Output of a DFT surrogate for real and hypothetical materials (not calculations):

monoclinic Ca2LaNi4Al2 [C2/m, #12] was studied in ML-r2SCAN, where its absorption cross section per particle volume (C_abs/V) for a small sphere immersed in water, 400 to 700 nm equals 22 μm²/μm³. orthorhombic Y2IrCu [Amm2, #38] was studied in ML-r2SCAN, where its absorption cross section per particle volume (C_abs/V) for a small sphere immersed in water, 400 to 700 nm equals 17 μm²/μm³. Within ML-r2SCAN, TiIr6Zn5 [C2/m] is found to have an absorption cross section per particle volume (C_abs/V) for a small sphere immersed in water, 400 to 700 nm of 12 μm²/μm³. Within ML-r2SCAN, TiZr5Sn2 [P-4m2] is found to have an absorption cross section per particle volume (C_abs/V) for a small sphere immersed in water, 400 to 700 nm of 16 μm²/μm³. Within ML-r2SCAN, tetragonal Mn2GaSi [P4/mmm, #123] is found to have an absorption cross section per particle volume (C_abs/V) for a small sphere immersed in water, 400 to 700 nm of 12 μm²/μm³. cubic Zr4Rh7Se6 [Im-3m, #229] was studied in ML-r2SCAN, where its absorption cross section per particle volume (C_abs/V) for a small sphere immersed in water, 400 to 700 nm equals 11 μm²/μm³. Within ML-r2SCAN, tetragonal Y2SnCu3Ga4 [P-4m2, #115] is found to have an absorption cross section per particle volume (C_abs/V) for a small sphere immersed in water, 400 to 700 nm of 14 μm²/μm³. tetragonal Hf3Al15Fe2Te [I4mm, #107] was studied in ML-r2SCAN, where its absorption cross section per particle volume (C_abs/V) for a small sphere immersed in water, 400 to 700 nm equals 9 μm²/μm³. Within ML-r2SCAN, Pt3Se [Pm-3m] is found to have an absorption cross section per particle volume (C_abs/V) for a small sphere immersed in water, 400 to 700 nm of 9.0 μm²/μm³. tetragonal SmIr2In2 [I4/mmm, #139] was studied in ML-r2SCAN, where its absorption cross section per particle volume (C_abs/V) for a small sphere immersed in water, 400 to 700 nm equals 17 μm²/μm³. orthorhombic Sc2NiSi3 [Pmmn, #59] was studied in ML-r2SCAN, where its absorption cross section per particle volume (C_abs/V) for a small sphere immersed in water, 400 to 700 nm equals 14 μm²/μm³. Within ML-r2SCAN, hexagonal TaFe4B [P6/mmm, #191] is found to have an absorption cross section per particle volume (C_abs/V) for a small sphere immersed in water, 400 to 700 nm of 12 μm²/μm³. Pd6AuHf [C2/m] was studied in ML-r2SCAN, where its absorption cross section per particle volume (C_abs/V) for a small sphere immersed in water, 400 to 700 nm equals 15 μm²/μm³. Within ML-r2SCAN, orthorhombic Sr3La2Au [Cmmm, #65] is found to have an absorption cross section per particle volume (C_abs/V) for a small sphere immersed in water, 400 to 700 nm of 38 μm²/μm³. triclinic Hf2Cr7InN2 [P1, #1] was studied in ML-r2SCAN, where its absorption cross section per particle volume (C_abs/V) for a small sphere immersed in water, 400 to 700 nm equals 13 μm²/μm³. Within ML-r2SCAN, tetragonal BaTi2In2 [P4/nmm, #129] is found to have an absorption cross section per particle volume (C_abs/V) for a small sphere immersed in water, 400 to 700 nm of 18 μm²/μm³. orthorhombic LiTaTe [Amm2, #38] was studied in ML-r2SCAN, where its absorption cross section per particle volume (C_abs/V) for a small sphere immersed in water, 400 to 700 nm equals 11 μm²/μm³. Within ML-r2SCAN, rhombohedral Cd2In3Al6 [R-3m, #166] is found to have an absorption cross section per particle volume (C_abs/V) for a small sphere immersed in water, 400 to 700 nm of 2.9 μm²/μm³. Within ML-r2SCAN, tetragonal NbVMo [I4mm, #107] is found to have an absorption cross section per particle volume (C_abs/V) for a small sphere immersed in water, 400 to 700 nm of 10 μm²/μm³. Within ML-r2SCAN, Sr2Pt4RhSb3 [P-4m2] is found to have an absorption cross section per particle volume (C_abs/V) for a small sphere immersed in water, 400 to 700 nm of 23 μm²/μm³. Within ML-r2SCAN, cubic La3YAl12 [Pm-3m, #221] is found to have an absorption cross section per particle volume (C_abs/V) for a small sphere immersed in water, 400 to 700 nm of 11 μm²/μm³. Within ML-r2SCAN, orthorhombic Y7Ru2Bi2 [Imm2, #44] is found to have an absorption cross section per particle volume (C_abs/V) for a small sphere immersed in water, 400 to 700 nm of 15 μm²/μm³. Within ML-r2SCAN, monoclinic Mn2Nb2In [C2/m, #12] is found to have an absorption cross section per particle volume (C_abs/V) for a small sphere immersed in water, 400 to 700 nm of 12 μm²/μm³. Within ML-r2SCAN, triclinic GaTi5Se8 [P1, #1] is found to have an absorption cross section per particle volume (C_abs/V) for a small sphere immersed in water, 400 to 700 nm of 13 μm²/μm³.